Approximate values from a learned model (not calculations).

[ML-r2SCAN+rVV10] amorphous Hf69Zr31 oxynitride with 24% N (remark: a learned potential made the glass): Young modulus = 156 GPa
[ML-r2SCAN] K2O5S2 (#86), (211) slab: surface formation energy = 0.20 J/m²